{"compound": "V8GeSi9Sn6", "space_group": "Pmm2, no. 25", "system": "(010) face", "method": "an ML model of the study of adsorption in HSE06+D4 (starting from r2SCAN's structures)", "ΔE_H* (HSE06+D4) [eV]": -0.33}
{"compound": "YMo6S8", "space_group": "R-3, no. 148", "system": "(10-14) face", "method": "ML-DFT (r2SCAN)", "r²SCAN ΔE_ads(O) [eV]": 0.15}
{"compound": "In5Sn2Bi", "space_group": "Pbam", "system": "(010) surface", "method": "an ML model of the study of adsorption in HSE06 (starting from r2SCAN+rVV10's structures)", "HSE06 adsorption energy of CO [eV]": -0.01}
{"compound": "ZrCoPt5In", "space_group": "P4/mmm, no. 123", "system": "(112) face", "method": "ML-RPBE", "hydrogen adsorption energy calculated with the RPBE functional [eV]": -0.47}
{"compound": "ZrTa7Cr8Pt4Rh4", "space_group": "Amm2, no. 38", "system": "(100) face", "method": "ML-DFT (r2SCAN)", "r²SCAN ΔE_ads(O) [eV]": -2.19}
{"compound": "SrNi2P2", "space_group": "I4/mmm, no. 139", "system": "(103) face", "method": "ML-BEEF-vdW, on RPBE's structures", "S adsorption energy (BEEF-vdW) [eV]": -1.27}
{"compound": "Ni2ZnB", "space_group": "C2/m, no. 12", "system": "(131) face", "method": "ML-RPBE", "oxygen adsorption energy calculated with the RPBE functional [eV]": -0.47}
{"compound": "CaLa4Ru2", "space_group": "P21/m", "system": "(10-2) surface", "method": "ML-RPBE", "hydrogen adsorption energy calculated with the RPBE functional [eV]": -0.68}
{"compound": "NbW", "space_group": "Fd-3m, no. 227", "system": "(110) face", "method": "ML-RPBE", "hydrogen adsorption energy calculated with the RPBE functional [eV]": -0.76}
{"compound": "ThSb", "space_group": "P63/mmc", "system": "(10-10) surface", "method": "an ML model of the study of adsorption in HSE06+D4 (starting from r2SCAN's structures)", "ΔE_O* (HSE06+D4) [eV]": -2.88}
{"compound": "Nb2AlAs", "space_group": "P63/mmc", "system": "(10-10) surface", "method": "ML-DFT (r2SCAN)", "r²SCAN ΔE_ads(H) [eV]": -0.71}
{"compound": "Ni14AgSi", "space_group": "I4/mmm, no. 139", "system": "(100) face", "method": "ML-RPBE", "COOH adsorption energy (RPBE) [eV]": -0.86}